| Compound | Space group | Case | Functional | Migration energy [eV] |
|---|---|---|---|---|
| Sr2ScTiO6 | C2/m | O migration by the vacancy mechanism, path: the easiest | ML-r2SCAN on a learned potential's paths | 0.7 |
| TiZnCs$_{2}$S$_{4}$ | Fddd | S$_{\mathrm{i}}$ migration, path: the easiest | ML-HSE06 on a learned potential's paths | 0.6 |
| GeSbRu2Rh4 | Imm2 | Rh migration by the vacancy mechanism, path: the easiest | ML-r2SCAN on a learned potential's paths | 2.0 |
| MgCrS2 | C2/c | Mg migration by the vacancy mechanism, charge: 2, path: the easiest | ML-r2SCAN+rVV10 on a learned potential's paths | 1.1 |
| monoclinic CuZr<sub>2</sub>O<sub>5</sub> | P2<sub>1</sub>, #4 | O vacancy migration, ion charge: -2, path: the easiest | ML-HSE06 on a learned potential's paths | 0.7 |
| orthorhombic RuTi<sub>3</sub>O<sub>8</sub> | Immm, #71 | O vacancy migration, path: the easiest | ML-r2SCAN on a learned potential's paths | 1.0 |
| α-GaF<sub>3</sub> | - | migration of the F interstitial, ion charge: -1, path: the easiest | ML-r2SCAN on a learned potential's paths | 0.1 |
| hexagonal La<sub>3</sub>NiAlSe<sub>7</sub> | P6<sub>3</sub>, #173 | Ni vacancy migration, ion charge: 2, path: the easiest | ML-r2SCAN on a learned potential's paths | 0.8 |
| rhombohedral K<sub>3</sub>NiS<sub>2</sub> | R-3c, #167 | migration of the K interstitial, ion charge: 3, path: the easiest | ML-HSE06 on a learned potential's paths | 0.3 |
| Ba4Bi2O | I4mm | Bi migration by the vacancy mechanism, charge: 3, path: the easiest | ML-r2SCAN on a learned potential's paths | 1.6 |
| tetragonal Ga<sub>13</sub>Sb<sub>8</sub>P<sub>5</sub> | I-4, #82 | Sb vacancy migration, ion charge: 3, path: the easiest | ML-r2SCAN+rVV10 on a learned potential's paths | 1.8 |
| monoclinic ScSbO<sub>4</sub> | C2/m, #12 | O vacancy migration, ion charge: -2, path: the easiest | ML-r2SCAN on a learned potential's paths | 0.9 |